Machine-learning estimates, not calculations

* P42/nmc Nb4O5(101) on Im-3m W(110): ML-predicted r2SCAN+rVV10 work of separation per unit area 3.2 J/m2
* Be(0001)/lithiophosphate-structured Li₃PO₄(110) interface: ML-predicted r2SCAN+rVV10 (remark: this method failed a lab check: a work of adhesion's change between two substrates) interface separation energy 0.5 J/m2
* Ta₂Si(112) with a NbIr(101) overlayer: ML-predicted r2SCAN+rVV10 work of separation per unit area 4.8 J/m2
* t-ZrO₂(101) with a β-Co(111) overlayer: ML-predicted r2SCAN+rVV10 (remark: this method failed a lab check: work of separation) work of separation per unit area 1.4 J/m2